ML estimates for real and hypothetical materials

Crystal  Functional  Remark  Interlayer separation energy [J m-2]
bilayer VSiTe3  ML-r2SCAN+rVV10  this method failed a lab check  0.290
two-layer HfSe₃ slab  ML-r2SCAN+rVV10  this method failed a lab check  0.339
bilayer HfTeO4  ML-r2SCAN+rVV10  this method failed a lab check  0.451
two-layer TaMn₂Te₃ slab  ML-r2SCAN+rVV10  this method failed a lab check  0.333
two-layer V₃SI₇ slab  ML-r2SCAN+rVV10  this method failed a lab check  0.233
two-layer TaFeTe₃ slab  ML-r2SCAN+rVV10  this method failed a lab check  0.334
two-layer NiC₄N₂H₈O₄ slab  ML-r2SCAN+rVV10  this method failed a lab check  0.549
two-layer InOCl slab  ML-r2SCAN+rVV10  this method failed a lab check  0.211
bilayer 1T-BiS2  ML-r2SCAN+rVV10  this method failed a lab check  0.373
two-layer NbFeTe₄ slab  ML-r2SCAN+rVV10  this method failed a lab check  0.365
two-layer Pt₂TlSe₃ slab  ML-r2SCAN+rVV10  this method failed a lab check  0.478
bilayer LuSe3  ML-r2SCAN+rVV10  this method failed a lab check  0.385
bilayer MnSe2I2  ML-r2SCAN+rVV10  this method failed a lab check  0.234
two-layer Ta₂AgSe₄ slab  ML-r2SCAN+rVV10  this method failed a lab check  0.400
two-layer LaSbSe₃ slab  ML-r2SCAN+rVV10  this method failed a lab check  0.317
bilayer Nb3TeI7  ML-r2SCAN+rVV10  this method failed a lab check  0.259
two-layer CrCuP₂Se₆ slab  ML-r2SCAN+rVV10  this method failed a lab check  0.274
two-layer Zr₂PS₂ slab  ML-r2SCAN+rVV10  this method failed a lab check  0.327
bilayer Pd2BiTe2  ML-r2SCAN+rVV10  this method failed a lab check  0.599
two-layer SnSb₂Te₄ slab  ML-r2SCAN+rVV10  this method failed a lab check  0.326
bilayer Zr₂Te₅ (space group 15)  ML-r2SCAN+rVV10  this method failed a lab check  0.357
two-layer ThMgTe₆ slab  ML-r2SCAN+rVV10  this method failed a lab check  0.331
two-layer CrCu₂Se₄ slab  ML-r2SCAN+rVV10  this method failed a lab check  0.354
bilayer CoNiS4  ML-r2SCAN+rVV10  this method failed a lab check  0.791